A fitted model's guesses for possibly hypothetical materials

Q: What does ML-DFT (r2SCAN) give for CuFe6C4 (Cm)?
A: The E_form is 0.24 eV per atom.

Q: What does ML-r2SCAN+rVV10 give for Sc3Te4 (I-43m)?
A: The plasma frequency is 1.90 eV.